Machine-learning estimates, not calculations

Calculations on Sr3BiN(110) grown on SrZn2P2(0001) with ML-predicted r²SCAN+rVV10 yield a work of separation of 1.17 J/m². Calculations on CsGeI3(11-20) grown on LaYO3(001) with ML-predicted r²SCAN+rVV10 yield a work of separation of 0.44 J/m². Calculations on P212121 BaGeO3(001) on Pnma MgB4(001) with ML-predicted r²SCAN+rVV10 yield a work of separation of 1.4 J/m². Calculations on K2Se3(110) grown on Ag2BaS2(0001) with ML-predicted r²SCAN+rVV10 yield a work of separation of 0.45 J/m². Calculations on ScPt(110) grown on HoMg(110) with ML-predicted r²SCAN+rVV10 yield a work of separation of 2.39 J/m². With ML-predicted r²SCAN+rVV10, we obtain for fcc Co(110) grown on LaCu2(10-11) a work of separation of 3.06 J/m². With ML-predicted r²SCAN+rVV10, we obtain for MgCu2(110) grown on Co2MnAl(110) a work of separation of 3.19 J/m². With ML-predicted r²SCAN+rVV10, we obtain for RuO2(110) grown on NbB(010) a work of separation of 5.44 J/m². Calculations on WC(10-10) grown on Pd(111) with ML-predicted r²SCAN+rVV10 yield a work of separation of 4.31 J/m². Calculations on Cmcm ZrSi(010) on Ima2 Ca2Al2O5(110) with ML-predicted r²SCAN+rVV10 (remark: this method failed a lab check: work of separation) yield a work of separation of 1.02 J/m². Calculations on BaSe(100) grown on CsPbF3(110) with ML-predicted r²SCAN+rVV10 yield a work of separation of 0.41 J/m². With ML-predicted r²SCAN+rVV10, we obtain for In(101) grown on VH2(111) a work of separation of 1.23 J/m². Calculations on Hf3Te2(001) grown on Nb2AlC(0001) with ML-predicted r²SCAN+rVV10 yield a work of separation of 2.11 J/m². Calculations on MoP(0001) grown on TiW(100) [bcc (100)] with ML-predicted r²SCAN+rVV10 yield a work of separation of 4.99 J/m². Calculations on Mo(100) grown on CuAu3(100) with ML-predicted r²SCAN+rVV10 yield a work of separation of 3.64 J/m². Calculations on Pm-3n Mo3Ga(100) on P63/mmc Ru(10-11) with ML-predicted r²SCAN+rVV10 yield a work of separation of 5.18 J/m². With ML-predicted r²SCAN+rVV10, we obtain for Cu(110) grown on ScNi2(110) a work of separation of 3.95 J/m². Calculations on I4/mcm Mo5Si3(101) on C2/m SrBi2O4(100) with ML-predicted r²SCAN+rVV10 (remark: this method failed a lab check: work of separation) yield a work of separation of 1.11 J/m². With ML-predicted r²SCAN+rVV10, we obtain for YGe(001) grown on Pt5Se4(001) a work of separation of 1.82 J/m². Calculations on Zr5Si3(10-10) grown on Al(111) with ML-predicted r²SCAN+rVV10 yield a work of separation of 3.28 J/m². With ML-predicted r²SCAN+rVV10, we obtain for IrO2(110) grown on Rh(111) a work of separation of 2.6 J/m². Calculations on NiMnSb(110) grown on BaZrO3(110) with ML-predicted r²SCAN+rVV10 (remark: this method failed a lab check: work of separation) yield a work of separation of 1.9 J/m². Calculations on I4/mmm TaNi2(112) on Fm-3m SnF3(100) with ML-predicted r²SCAN+rVV10 (remark: this method failed a lab check: work of separation) yield a work of separation of 2.81 J/m². Calculations on In(001) grown on LaSn3(110) with ML-predicted r²SCAN+rVV10 yield a work of separation of 1.22 J/m². Calculations on NiSb(10-11) grown on cubic CdSe(100) with ML-predicted r²SCAN+rVV10 (remark: this method failed a lab check: work of separation) yield a work of separation of 1.19 J/m². Calculations on MgTe2(110) grown on Lu2Sn2O7(110) with ML-predicted r²SCAN+rVV10 yield a work of separation of 0.97 J/m². With ML-predicted r²SCAN+rVV10, we obtain for NdGa2(10-12) grown on Co2FeAl(100) a work of separation of 3.47 J/m². With ML-predicted r²SCAN+rVV10, we obtain for Re(10-10) grown on BaTe2(100) (remark: this method failed a lab check: work of separation) a work of separation of 1.98 J/m². With ML-predicted r²SCAN+rVV10, we obtain for rutile-structured SiO2(110) with a K(110) overlayer (remark: this method failed a lab check: a work of adhesion's change between two substrates) a work of separation of 0.89 J/m². Calculations on Al(110) grown on MgSb2O6(101) with ML-predicted r²SCAN+rVV10 (remark: this method failed a lab check: work of separation) yield a work of separation of 2.87 J/m². With ML-predicted r²SCAN+rVV10, we obtain for Ni3Se2(01-12) grown on Ag(100) a work of separation of 0.92 J/m². With ML-predicted r²SCAN+rVV10, we obtain for MgTa2O6(100) grown on BaS(100) a work of separation of 0.88 J/m².